{"compound": "Pb3Cr3Ru2O16", "space_group": "Cm", "method": "ML-hybrid DFT (HSE06)", "predicted direct band gap [eV]": 1.55}
{"compound": "PtSi2Te2S2", "space_group": "C2/m", "method": "ML-hybrid DFT (HSE06)", "predicted direct band gap [eV]": 1.16}
{"compound": "SnSi3Se4", "space_group": "Pm", "method": "ML-hybrid DFT (HSE06)", "predicted direct band gap [eV]": 1.52}
{"compound": "SnPO3Cl3", "space_group": "#2", "method": "ML-DFT (r2SCAN)", "predicted direct band gap [eV]": 3.86}
{"compound": "Ba2MgZrS5 (barium magnesium zirconium sulfide)", "space_group": "#36", "method": "ML-hybrid DFT (HSE06)", "predicted direct band gap [eV]": 2.10}
{"compound": "CaAlGa2GeN5", "space_group": "#19", "method": "ML-hybrid DFT (HSE06)", "predicted direct band gap [eV]": 3.65}
{"compound": "NaCdSbS3", "space_group": "#15", "method": "ML-r2SCAN+rVV10", "predicted direct band gap [eV]": 2.14}
{"compound": "KPb2AlTe4 (potassium lead aluminum telluride)", "space_group": "#23", "method": "ML-hybrid DFT (HSE06)", "predicted direct band gap [eV]": 1.70}
{"compound": "C4B14N2O11S2U", "space_group": "C2/c", "method": "ML-r2SCAN+rVV10", "predicted direct band gap [eV]": 1.02}
{"compound": "CoZr6Cl15", "space_group": "Im-3m", "method": "ML-DFT (r2SCAN)", "predicted direct band gap [eV]": 1.18}
{"compound": "CsAlP2Se3S4", "space_group": "#5", "method": "ML-hybrid DFT (HSE06)", "predicted direct band gap [eV]": 3.07}
{"compound": "In2Ga3TlAs6 (indium gallium thallium arsenide)", "space_group": "#31", "method": "ML-hybrid DFT (HSE06)", "predicted direct band gap [eV]": 0.47}
{"compound": "La2Y6AlW4Au3N20", "space_group": "#19", "method": "ML-DFT (r2SCAN)", "predicted direct band gap [eV]": 1.77}
{"compound": "LiPuCl6 (lithium plutonium chloride)", "space_group": "#14", "method": "ML-r2SCAN+rVV10", "predicted direct band gap [eV]": 1.10}
{"compound": "AuLuO3 (gold lutetium oxide)", "space_group": "#22", "method": "ML-r2SCAN+U", "predicted direct band gap [eV]": 2.04}
{"compound": "Ca2GaAlO5", "space_group": "Cmc21", "method": "ML-DFT (r2SCAN)", "predicted direct band gap [eV]": 4.32}